Rh<sub>4</sub>Cd<sub>3</sub>Pb [Im-3m]; ML-DFT-r2SCAN; interband ε<sub>2</sub> at 1.25 eV: 21
Rh<sub>5</sub>SrPt<sub>4</sub> [P4/mmm]; ML-DFT-r2SCAN; interband ε<sub>2</sub> at 1.25 eV: 44
Ti<sub>2</sub>Zn<sub>3</sub>CuAl<sub>2</sub> [P3m1]; ML-DFT-r2SCAN; interband ε<sub>2</sub> at 1.25 eV: 27
SrPt2InP [P4/nmm]; ML-DFT-r2SCAN; interband ε<sub>2</sub> at 1.25 eV: 17
La2Al6GaAu [R3m]; ML-DFT-r2SCAN; interband ε<sub>2</sub> at 1.25 eV: 42
Zr<sub>7</sub>In<sub>4</sub>Rh [Fm-3m]; ML-DFT-r2SCAN; interband ε<sub>2</sub> at 1.25 eV: 30
La2Pd3Bi2 [C2/m]; ML-r2SCAN+rVV10; interband ε<sub>2</sub> at 1.25 eV: 22
Y<sub>2</sub>InPdSn [P4/mmm]; ML-DFT-r2SCAN; interband ε<sub>2</sub> at 1.25 eV: 27
Nb2MgRh4Ge3 [P-4m2]; ML-DFT-r2SCAN; interband ε<sub>2</sub> at 1.25 eV: 28
Pd<sub>3</sub>Au<sub>2</sub>Bi [Cmmm]; ML-DFT-r2SCAN; interband ε<sub>2</sub> at 1.25 eV: 34
SrSn2Bi [Cmcm]; ML-r2SCAN+rVV10; interband ε<sub>2</sub> at 1.25 eV: 30
Ca<sub>4</sub>CoIr [C2/c]; ML-DFT-r2SCAN; interband ε<sub>2</sub> at 1.25 eV: 23
TiTaNiPd [P4mm]; ML-DFT-r2SCAN; interband ε<sub>2</sub> at 1.25 eV: 33
Hf2IrGa2 [C2/m]; ML-DFT-r2SCAN; interband ε<sub>2</sub> at 1.25 eV: 27
GaMgIn3 [P-31m]; ML-DFT-r2SCAN; interband ε<sub>2</sub> at 1.25 eV: 54
Ba<sub>2</sub>AuSn [P4/mmm]; ML-DFT-r2SCAN; interband ε<sub>2</sub> at 1.25 eV: 18